crystal	symmetry	theory	r2SCAN gap without SOC [eV]
ScS$_2$Cl$_2$	P-1, No. 2	ML-r2SCAN	1.57
AlFeSn$_2$F$_{14}$	P3$_1$21, No. 152	ML-r2SCAN	3.34
RaMgTlRhF$_8$	C2/c, No. 15	ML-r2SCAN	2.34
Ba$_6$Sb$_3$P	P2$_1$/c, No. 14	ML-r2SCAN	1.15